Surrogate-model predictions

Ca (001)/SiO2 (111) (α-cristobalite structure)
functional: ML-estimated r²SCAN+rVV10
remark: this method failed a lab check: a work of adhesion's change between two substrates
work of separation: 1.46 J/m²

P-6m2 TaN(10-10) on Pm-3m LaCd(110)
functional: ML-estimated r²SCAN+rVV10
work of separation: 2.24 J/m²

film of ZnCN2 (110) on ZnSe (110)
functional: ML-estimated r²SCAN+rVV10
work of separation: 0.4 J/m²

film of AlInN2 (100) [wurtzite (11-20)] on Rb2Se (110)
functional: ML-estimated r²SCAN+rVV10
work of separation: 0.72 J/m²

film of LiBr (100) on Sr2TiO4 (110)
functional: ML-estimated r²SCAN+rVV10
work of separation: 0.53 J/m²

film of TiSi2 (010) (Fddd) on hexagonal La (0001)
functional: ML-estimated r²SCAN+rVV10
work of separation: 2.61 J/m²

P21/c MoO2(10-1) on R-3m HgIn(01-12)
functional: ML-estimated r²SCAN+rVV10
work of separation: 0.9 J/m²

R-3m Pt2Te3(0001) on P63/mmc Sc2O2S(0001)
functional: ML-estimated r²SCAN+rVV10
remark: this method failed a lab check: work of separation
work of separation: 0.27 J/m²

film of PbBr2 (001) on ThO2 (111)
functional: ML-estimated r²SCAN+rVV10
work of separation: 0.36 J/m²

film of Re (0001) on TiSi2 (111) (Fddd)
functional: ML-estimated r²SCAN+rVV10
work of separation: 3.98 J/m²

film of AlTaO4 (010) on ScPdSb (110)
functional: ML-estimated r²SCAN+rVV10
work of separation: 1.16 J/m²

film of Pt3Ge2 (001) on TaIrTe4 (001)
functional: ML-estimated r²SCAN+rVV10
work of separation: 0.55 J/m²

film of HfSi (001) on TiAl (101)
functional: ML-estimated r²SCAN+rVV10
work of separation: 2.95 J/m²

film of RbO (011) on MgF2 (100)
functional: ML-estimated r²SCAN+rVV10
work of separation: 0.27 J/m²

film of Ti3AlN (100) on CuAl (10-1)
functional: ML-estimated r²SCAN+rVV10
work of separation: 2.77 J/m²

film of MgSiN2 (100) on BaAgSb (10-12)
functional: ML-estimated r²SCAN+rVV10
work of separation: 1.39 J/m²

film of Nb (100) on Sr3SnO (110)
functional: ML-estimated r²SCAN+rVV10
work of separation: 1.25 J/m²

film of hexagonal C (0001) on TaSi2 (0001)
functional: ML-estimated r²SCAN+rVV10
work of separation: 0.45 J/m²

film of TiAlN2 (001) [rock salt (100)] on Au (110)
functional: ML-estimated r²SCAN+rVV10
work of separation: 2.15 J/m²

film of Mo3B2 (110) on Te2SO7 (110)
functional: ML-estimated r²SCAN+rVV10
remark: this method failed a lab check: work of separation
work of separation: 2.44 J/m²

film of cubic GeTe (100) on GaSb (100)
functional: ML-estimated r²SCAN+rVV10
work of separation: 0.83 J/m²

film of SrNbO3 (010) on orthorhombic SrZrO3 (001)
functional: ML-estimated r²SCAN+rVV10
remark: this method failed a lab check: work of separation
work of separation: 1.5 J/m²

film of ErMg (110) on Zr3Si (100)
functional: ML-estimated r²SCAN+rVV10
work of separation: 2.58 J/m²

Pmmn RuB2(001) on I41/a BaWO4(001)
functional: ML-estimated r²SCAN+rVV10
remark: this method failed a lab check: work of separation
work of separation: 0.93 J/m²